ML-HSE06 + spin-orbit coupling predicts that In0.875Ga0.125P/GaAs0.75Sb0.25 on GaAs0.75Sb0.25(001) (remark: this method failed a lab check) has a valence-band edge of In₀.₈₇₅Ga₀.₁₂₅P above that of GaAs₀.₇₅Sb₀.₂₅ of -0.66 eV.
ML-HSE06 gives AmCsS₄ [P4/nbm, #125] an estimated electronic band gap of 1.34 eV.
ML-r²SCAN with HSE06 band edges gives the point defect Ir_O in RhAgO₂ [R3̄m, #166] (growth conditions giving the lowest defect formation energy) (remark: further charges may be stable) a defect formation energy with EF halfway between the VBM and CBM of 3.48 eV.
ML-r²SCAN+rVV10 with HSE06 band edges predicts that Fm-3m Al(100) on Fm-3m BaO(100) (remark: this method failed a lab check) has an n-type Schottky barrier height of 0.41 eV.
ML-r²SCAN gives W₈CuTh₇C₇N [P1, #1] an ωp of 2.13 eV.
ML-HSE06 predicts that Cu₃Ag₂F₁₂ [P1̄, #2] has an electronic contribution to the dielectric constant of 4.84.
ML-r²SCAN+rVV10 gives MnGe₂Sb₂As₄O₁₂ [C2/m, #12] a hole effective mass mp* of 7.2 m_0.
ML-r²SCAN with HSE06's shift predicts that amorphous Al34Ca16Te50 (remark: a learned potential made the glass; this method failed a lab check) has an estimated optical gap E_opt from Tauc extrapolation of 2.11 eV.